{"compound": "Mn4O24Pt4S3Te", "space_group": "P-1, triclinic", "system": "(011) face", "method": "ML-r2SCAN+U+rVV10", "surface energy [J/m2]": 0.92}
{"compound": "YRuGe", "space_group": "Cmcm", "method": "ML-r²SCAN", "predicted band gap [eV]": 0.00}
{"compound": "cubic RuAl(100) on monoclinic Al2O3(100)", "method": "ML-r2SCAN+rVV10", "remark": "this method failed a lab check", "work of separation [J/m²]": 1.76}
{"compound": "O2Pr2S", "space_group": "I4/mmm, tetragonal", "method": "ML-r2SCAN+rVV10", "remark": "4f levels left out", "predicted band gap [eV]": 3.21}
{"compound": "amorphous Si65Mg19Al16 oxide", "method": "ML-r2SCAN with HSE06's shift", "remark": "a learned potential made the glass; this method failed a lab check", "predicted Tauc gap [eV]": 6.44}
{"compound": "body-centered tetragonal In(110) on hexagonal Ru(10-10)", "method": "ML-r2SCAN+rVV10", "remark": "this method failed a lab check", "work of separation [J/m²]": 3.25}
{"compound": "F6LaSc", "space_group": "Fm-3m, cubic", "system": "Se substitutional on F", "method": "ML-HSE06", "remark": "further charges may be stable", "transition level above valence band (0/-1) [eV]": 5.31}
{"compound": "Ba4O11Pu3", "space_group": "P-1, triclinic", "method": "ML-HSE06", "predicted band gap [eV]": 2.12}
{"compound": "Pna21 BeSiN2(010) on F-43m AlAs(110)", "method": "ML-r2SCAN+rVV10 with HSE06 band edges", "valence offset (film less substrate) [eV]": -2.14}
{"compound": "Bi5PS6", "space_group": "C2/m, monoclinic", "system": "S-on-Bi antisite defect", "method": "ML-HSE06", "remark": "further charges may be stable", "transition level above valence band (+1/0) [eV]": 0.59}
{"compound": "Pb(100)–1L-ZrNCl interface", "method": "ML-r2SCAN+rVV10", "unrelaxed work of separation [J/m²]": 0.28}
{"compound": "Si0.96875Sn0.03125/Si0.875Ge0.125 on Si0.5Ge0.5(001)", "method": "ML-HSE06 with spin–orbit coupling", "remark": "this method failed a lab check", "electron barrier from the first layer into the second [eV]": 0.03}